# Neural-network predictions

Compound & Symmetry & Case & Functional & Remark & Result \\
\hline
diindium pentatelluride (In$_{2}$Te$_{5}$) & I4/m & - & ML-r²SCAN+rVV10 & - & valence-band hole effective mass 0.52 m_e \\
R-3 ZnTiO3(0001) on R-3c Al2O3(0001) & - & - & ML-r²SCAN+rVV10 with HSE06 band edges & - & valence band discontinuity ΔE$_{v}$ (positive if higher in the film) -0.28 eV \\
amorphous W$_{0.63}$Zr$_{0.13}$B$_{0.24}$ & - & - & ML-r2SCAN & a learned potential made the glass & dens. 14.85 g cm⁻³ \\
ordered Ba$_{0.5}$Ca$_{1.5}$PbSnPo$_{3}$Te(001) slab & Fmmm & - & ML-r2SCAN & - & specific surface energy 0.27 J m⁻² \\
LaScO$_{3}$/Na$_{0.5}$K$_{0.5}$NbO$_{3}$ heterostructure, (001) orientation, at the in-plane lattice constant of LaInO$_{3}$ & - & - & an ML model of a dielectric-dependent hybrid + SOC & this method failed a lab check & conduction band discontinuity ΔE$_{c}$ (positive if higher in the second layer) -3.05 eV \\
Ag3Ti on amorphous Al2O3 & - & - & ML-r2SCAN & a learned potential made the glass; this method failed a lab check & effective work function 3.98 eV \\
amorphous Zn$_{0.62}$Ga$_{0.21}$W$_{0.09}$Ge$_{0.08}$O$_{1.37}$ & - & - & ML-r²SCAN+rVV10 & a learned potential made the glass & formation energy per atom (E$_{form}$) -1.79 eV atom⁻¹ \\
PtRu(100) slab & Pmma & - & ML-r2SCAN & - & work function Φ 5.34 eV \\
L12 NbIr$_{3}$(100) deposited on tetragonal MoO$_{2}$(101) & - & - & ML-r²SCAN+rVV10 & this method failed a lab check & work of separation W$_{sep}$ 4.09 J m⁻² \\
Rh$_{5}$HfCa$_{2}$Si$_{2}$ & P4/mbm & - & ML-r2SCAN & - & unscreened plasma frequency 3.45 eV \\
Cd$_{4}$ZrLi$_{4}$Te$_{7}$Se & I$\bar{4}$2m & - & ML-r²SCAN and r²SCAN+rVV10 & - & ε$_{s}$ 8.6 \\
ZrCr$_{2}$/AlGaSb$_{2}$(001) & - & - & ML-r2SCAN & - & interface energy 0.23 J m⁻² \\
PbNiGaZr$_{3}$ & Cmmm & - & ML-r²SCAN, quasi-harmonic to first order & - & r²SCAN orientation-averaged coefficient of linear thermal expansion at 300 K 9.9 ppm/°C \\
antimony in tungsten at 500 K & - & - & ML-r2SCAN & - & ΔG$_{seg}$ (bulk → GB) -1.84 eV \\
amorphous SiO2/HfO2 with an oxide layer of 75% Lu and 25% Al & - & - & ML-r2SCAN & a learned potential made the glass; this method failed a lab check; the HfO2 is largely crystalline & V$_{t}$ shift -0.175 V \\
RhCrCaP$_{2}$ & I$\bar{4}$m2 & rhodium vacancy (V$_{Rh}$) diffusion, path: the easiest & ML-r²SCAN on a learned potential's paths & - & activation barrier for hopping 2.46 eV \\
Hf(0001)/ML GeSe & - & - & ML-r²SCAN+rVV10 with HSE06 band edges & this method failed a lab check & E$_{c}$ − E$_{F}$ at the interface 1.15 eV \\
oxygen (O) & P3$_{1}$21 & copper at an interstitial site & ML-HSE06 & further charges may be stable & transition level ε(+/0) measured from the VBM 3.23 eV \\
Ga$_{0.0625}$In$_{0.9375}$As/GaSb$_{0.75}$P$_{0.25}$ heterostructure, (001) orientation, at the in-plane lattice constant of In$_{0.25}$Ga$_{0.75}$As & - & - & ML-HSE06 + SOC & this method failed a lab check & conduction band discontinuity ΔE$_{c}$ (positive if higher in the second layer) 0.95 eV \\
H$_{6}$O$_{2}$TeCl$_{6}$ & R$\bar{3}$ & oxygen vacancy (V$_{O}$) diffusion, ion charge: -2, path: the easiest & ML-HSE06 on a learned potential's paths & - & activation barrier for hopping 0.74 eV \\
Sc$_{2}$Ca$_{7}$O$_{10}$ & P$\bar{1}$ & - & ML-r2SCAN & - & average electron effective mass 0.92 m_e \\
Tl in Ag at 750 K & - & - & ML-r2SCAN & - & ΔG$_{seg}$ (bulk → GB) -0.23 eV \\
Y$_{2}$Ba$_{6}$O$_{9}$ & I4/m & - & ML-r²SCAN, averaged at 300 K, over all directions & - & average effective mass of holes 1.75 m_e \\
CsMgNpTe3 & Cmcm & - & ML-r²SCAN+rVV10 & without LO-TO splitting & top zone-centre optical mode 268 cm⁻¹ \\
amorphous Co$_{0.55}$Ti$_{0.2}$Ta$_{0.16}$Fe$_{0.09}$ & - & - & ML-r2SCAN & a learned potential made the glass & formation energy per atom (E$_{form}$) -0.04 eV atom⁻¹ \\
AgYCa$_{2}$Se$_{4}$ & P2/m & - & ML-r²SCAN+rVV10 & - & valence-band hole effective mass 0.66 m_e \\
MnZn$_{3}$Te$_{4}$ & P$\bar{4}$3m & - & ML-r2SCAN & without LO-TO splitting & top zone-centre optical mode 201 cm⁻¹ \\
lutetium borate (LuBO$_{3}$) & Cmcm & - & ML-r2SCAN & - & estimated VBM–CBM gap 5.80 eV \\
C7H6O4 & P-1 & - & ML-r²SCAN+rVV10 & - & average electron effective mass 5.1 m_e \\
bilayer CuInP2S6 & - & - & ML-r²SCAN+rVV10 & this method failed a lab check & ideal work of separation 0.268 J m⁻² \\
BiTa$_{7}$P(112) slab & Pmmm & - & ML-r²SCAN+rVV10 & - & specific surface energy 2.13 J m⁻² \\
Pt$_{3}$Pd$_{3}$Cu$_{4}$Al$_{18}$ & P2/m & - & ML-r2SCAN & - & enthalpy of formation -0.55 eV atom⁻¹ \\